Q: What does ML-r2SCAN give for CuSr<sub>5</sub>O<sub>6</sub> (#12)?
A: The predicted band gap is 1.03 eV.

Q: What does ML-r2SCAN+rVV10 give for B-terminated W<sub>2</sub>B(001) with a Ta(110) overlayer (remark: this method failed a lab check)?
A: The work of separation is 5.58 J/m².